{"formula": "Hg0.25Cd0.6875Mg0.0625Te/Hg0.3125Cd0.6875Se0.125Te0.875 heterojunction grown on InSb(001)", "xc": "ML-HSE06 with spin–orbit coupling", "remark": "this method failed a lab check", "valence band offset ΔE_v (positive if lower in Hg0.3125Cd0.6875Se0.125Te0.875) [eV]": -0.06}
{"formula": "1L MoSSe (S side down) on an Ir(110) electrode", "xc": "ML-r2SCAN+rVV10", "work of separation without relaxation [J m⁻²]": 1.93}